Estimated by a model fitted to DFT

| crystal | method | interface separation energy [J m-2] |
|---|---|---|
| W(111) (Im-3m) on top of LaCu2(0001) (P6/mmm) | surrogate r2SCAN+rVV10 | 4.8 |